A fitted model's guesses for materials that may not exist (not first-principles results)

[ML-r²SCAN shifted to the HSE06 gap] Li2HgGeSe4 [#176]: index of refraction at 589 nm = 2.7
[ML-r2SCAN] C14H19N3 [#4]: r²SCAN energy gap without spin-orbit interaction = 3.2 eV
[ML-r²SCAN+rVV10] laurionite-type Sr(OH)I: vibrational free energy at 298 K = 44 meV atom⁻¹
[ML-HSE06] Ag3Sn2Ge3P6 [I-43m]: optical index n = 4.2